Machine-learning estimates, not calculations

With ML-predicted HSE06, we obtain for Br substituting for O as a nearest neighbour of Ta substituting for Hf in HfO2 (Pca21) (remark: shallow levels aren't counted) a +1/0 charge-state transition energy above the VBM of 4.73 eV.
With ML-predicted HSE06, we obtain for the Ca_Ga-Sr_Ga pair in monoclinic Ga2O3 (remark: shallow levels aren't counted) a -1/-2 charge-state transition energy above the VBM of 1.49 eV.
With estimated HSE06, we obtain for a complex of substitutional Sn on the C site and Cl on the Si sublattice at nearest-neighbour separation in 4H-SiC (remark: shallow levels aren't counted) a ε(0/-1) above the valence band maximum of 2.51 eV.
With ML-estimated HSE06, we obtain for a nearest-neighbor pair of an extra, interstitial Fe atom and Zr at an Al site in alpha-Al2O3 (R-3c) (remark: shallow levels aren't counted) a transition level above valence band (+2/+1) of 4.04 eV.